Task: estimate the ML-r2SCAN result for InAg₅As₂Pd₅Pt [#156].
Answer: formation energy from the elements -0.22 eV atom⁻¹